# Machine-learning estimates for known or invented materials (not first-principles results)

Calculations on Sc4Ge5Rh [P4/mmm] with ML-r2SCAN meta-GGA yield an imaginary part of the interband dielectric function at 5 eV of 10.2.